Surrogate-model predictions for materials that may not exist (not simulated directly):

BaCuCl3 (No. 14), (100) facet; ML-r²SCAN+rVV10; valence band maximum below the vacuum level 4.9 eV
K2SnSe2 (No. 72), (010) facet; ML-r²SCAN+rVV10; valence band maximum below the vacuum level 3.7 eV
Mg3Ge2O7 (No. 36), (110) facet; ML-r²SCAN; valence band maximum below the vacuum level 6.8 eV
Rb2Pd3S4 (Fddd), (311) surface; ML-r²SCAN+rVV10; valence band maximum below the vacuum level 4.3 eV